Estimates, from a fitted model

For each compound: ML-estimated average volume per atom [Å³/atom]; ML-estimated formation enthalpy [eV per atom]; ML-estimated thermal conductivity k [W/(cm K)]; ML-estimated melting point [K]; ML-estimated rigidity modulus [gigapascals]
Li2In2Sb3 | 27, -0.33, 0.0189, 809, 17.2
H5C6IN2O | 12.4, -0.01, 0.0195, 512, 5.4
Ba4Eu4Co3PtO15 | 14.4, -2.6, 0.0230, 1786, 48.0
Tm2HgO4 | 14.3, -3.0, 0.0277, 1875, 48.2
Co2(LaO3)(OH) | 11.3, -2.0, 0.0265, 1483, 47.1
BaAl | 34, -0.25, 0.066, 1090, 16.9
Ti2NiH4S4N2 | 14.5, -0.79, 0.0271, 855, 20.5
Sc3Te4Cl5O10 | 18.8, -2.0, 0.0166, 1043, 17.7
CoGe2O | 14.0, -0.71, 0.174, 1164, 57
Sb2CS2N2F2 | 19.1, -0.53, 0.0131, 560, 9.4
Cs0.5K2.5SiF7 | 16.0, -3.3, 0.0094, 920, 13.4
YGa3 | 19.3, -0.59, 0.418, 1264, 36.7
VAgH6O6 | 9.5, -1.2, 0.0097, 530, 12.5
Ni4PtSn3O12 | 10.8, -1.5, 0.064, 1844, 80
Cs1.98K0.02TeOF4 | 22, -2.4, 0.0059, 791, 8.7
Eu3As5O12 | 15.5, -2.2, 0.0297, 1151, 27.5